Surrogate-model predictions

* film of Mo₃B₂(100) on CoGe(001): ML-predicted r2SCAN+rVV10 work per unit area to separate the interface into two free surfaces 5.18 J/m²
* film of MgAl₂Se₄(0001) on SrTiO₃(100): ML-predicted r2SCAN+rVV10 work per unit area to separate the interface into two free surfaces 0.33 J/m²
* film of TiN(100) on SiB₃(100): ML-predicted r2SCAN+rVV10 (remark: this method failed a lab check: work of separation) work per unit area to separate the interface into two free surfaces 2.76 J/m²
* CuPd(110)/PtSi(111) stack: ML-predicted r2SCAN+rVV10 (remark: this method has passed no lab check, and failed one on pairs that react) reversible work per unit area to separate the interface into two free surfaces 3.18 J/m²
* film of AlP(100) on La₂O₂S(011̄1): ML-predicted r2SCAN+rVV10 work per unit area to separate the interface into two free surfaces 1.16 J/m²
* film of CaMg₂Bi₂(0001) on RbSmS₂(101̄4): ML-predicted r2SCAN+rVV10 work per unit area to separate the interface into two free surfaces 0.83 J/m²
* film of TaP(101) on CuScS₂(112̄0): ML-predicted r2SCAN+rVV10 (remark: this method failed a lab check: work of separation) work per unit area to separate the interface into two free surfaces 1.37 J/m²
* film of Y₂O₃(110) on ScTaO₄(110): ML-predicted r2SCAN+rVV10 work per unit area to separate the interface into two free surfaces 2.77 J/m²
* film of TaSi₂(101̄0) on TiGa₃(101): ML-predicted r2SCAN+rVV10 work per unit area to separate the interface into two free surfaces 3.08 J/m²
* film of Cu(111) on Nb₂O₅(001): ML-predicted r2SCAN+rVV10 (remark: this method failed a lab check: work of separation) work per unit area to separate the interface into two free surfaces 0.79 J/m²
* film of Ir(100) on Ni₂Ge(001): ML-predicted r2SCAN+rVV10 work per unit area to separate the interface into two free surfaces 4.56 J/m²
* film of TiSi₂(010) [Cmcm] on Ba₃As₁₄(011): ML-predicted r2SCAN+rVV10 (remark: this method failed a lab check: work of separation) work per unit area to separate the interface into two free surfaces 1.13 J/m²